Estimates, from a fitted model

For each compound: ML-estimated forbidden gap [eV]; ML-estimated atomic volume [Å^3]
BaSn0.49Co0.51O3 | 1.4, 13.65
ZnSiP1.64As0.36 | 2.0, 19.38
CoAg2I4 | 2.4, 33.7
Dy2RbSbSe6 | 1.3, 29.0
SrMg1.4Zn0.6As2 | 1.5, 24.1
SrSF | 2.8, 19.68
Eu0.76Ge0.2Te0.24Se0.8 | 1.6, 29.2
K10Sn4Zn4Se17 | 2.2, 29.0
AgEuBaS3 | 1.8, 24.6
MgS0.05O0.95 | 7.2, 9.73
Pb3Sb2O6 (P-1) | 2.7, 18.58
Bi1.99Sb0.01Te3 | 0.17, 33.8
Mo0.08W0.92S1.44Se0.56 | 1.9, 18.44
Ge2PdSe6 | 1.3, 24.7
KVMo2O8 (P-3m1) | 1.6, 16.45
AlSmBa2Te5 | 1.4, 35.3